formula, space group, case, theory, remark, (+1/0) CTL above the VBM [eV]
triclinic PtSi3As2, P1, nitrogen substituting for arsenic, ML-HSE06 hybrid DFT, further charges may be stable, 0.01
K3Na(SeS)(CO3), P3, C on Se's site, ML-HSE06 hybrid DFT, further charges may be stable, 1.16
AgGaS2, R-3m, interstitial S, ML-r2SCAN with HSE06 band edges, further charges may be stable, 0.50
orthorhombic YMoO3, Pnma, fluorine substituting for oxygen, ML-HSE06 hybrid DFT, further charges may be stable, 2.57
monoclinic discandium trisulfide, C2/m, zirconium substituting for scandium, ML-r2SCAN with HSE06 band edges, further charges may be stable, 1.88
trigonal YPSe3Te, P312, zirconium substituting for yttrium, ML-HSE06 hybrid DFT, further charges may be stable, 1.26
Ba2HfO4, P21/c, interstitial O, ML-HSE06 hybrid DFT, further charges may be stable, 0.61
hexagonal aluminium nitride, P6_3mc, carbon substituting for nitrogen, ML-r2SCAN with HSE06 band edges, further charges may be stable, 0.87
orthorhombic Mg3MoN4, Pmn2_1, molybdenum monovacancy, ML-r2SCAN with HSE06 band edges, further charges may be stable, 2.75
trigonal B22P3Se4, P-3m1, chlorine substituting for phosphorus, ML-DD-RSH-CAM, further charges may be stable, 1.64
CaBi2O4, C2/c, V on Ca's site, ML-HSE06 hybrid DFT, further charges may be stable, 3.05
cubic In14Ga7As3P24, F-43m, chromium substituting for gallium, ML-HSE06 hybrid DFT, further charges may be stable, 0.01
orthorhombic YZrNbO6, Pban, oxygen monovacancy, ML-DD-RSH-CAM, further charges may be stable, 4.74
monoclinic Ag2CdGeTe2Se2, C2, thulium substituting for cadmium, ML-DD-RSH-CAM, further charges may be stable; 4f levels left out, 0.95
triclinic Ag2CuAsO4, P1, scandium substituting for copper, ML-HSE06 hybrid DFT, further charges may be stable, 0.92
monoclinic Be5SeO4, Pm, cobalt substituting for beryllium, ML-r2SCAN+rVV10 with HSE06 band edges, further charges may be stable, 0.83
monoclinic Cs7Fe4S8, Cc, lithium substituting for iron, ML-DD-RSH-CAM, further charges may be stable, 1.16
tetragonal potassium tetrahydridoborate, -, calcium substituting for potassium, ML-HSE06 hybrid DFT, further charges may be stable, 6.48
orthorhombic RuAl2, Fddd, silicon substituting for aluminum, ML-HSE06 hybrid DFT, further charges may be stable, 0.56
cubic barium difluoride, Fm-3m, hydrogen in an interstitial position, ML-HSE06 hybrid DFT, further charges may be stable, 5.75
triclinic Ge2Se9, P-1, phosphorus substituting for selenium, ML-r2SCAN+rVV10 with HSE06 band edges, further charges may be stable, 0.54
rhombohedral KLaTe2, R-3m, potassium self-interstitial, ML-HSE06 hybrid DFT, further charges may be stable, 2.19
Mg3BeS4, I-42m, interstitial Mg, ML-HSE06 hybrid DFT, further charges may be stable, 3.94
tetragonal Mg2CdZnS4, I-42m, aluminum substituting for magnesium, ML-HSE06 hybrid DFT, further charges may be stable, 3.46